Rough figures, taken from calculations and perturbed at random

alpha-alumina, zirconium at the aluminum position adjacent to zirconium at the aluminum position (Zr_Al–Zr_Al) / approximate HSE06 / (-/2-) level's depth below the conduction band minimum 0.51 eV
zincblende gallium phosphide, gallium vacancy defect adjacent to a phosphorus vacancy defect (v_Ga–v_P) / approximate HSE06 / (0/2-) level's depth below the conduction band minimum 0.99 eV